Estimates, from a fitted model

# ML-estimated melting point [K]; ML-estimated room-temperature thermal conductivity [W m⁻¹ K⁻¹]
NaP2 is 814, 2.0
HfPt2Tb is 2198, 17
Pd2Cu is 1484, 90
In7I3O18 is 1451, 2.9
EuIn is 1235, 14
Sn2Sb is 576, 21
SrCuCl4 (#140) is 864, 1.2
PdCl4 is 386, 3.3
AgIn2Se3H (#216) is 791, 0.69
Cs2HgSnSe4 is 964, 0.44
TbTeCl (#129) is 1453, 1.3
AgSb (#14) is 709, 18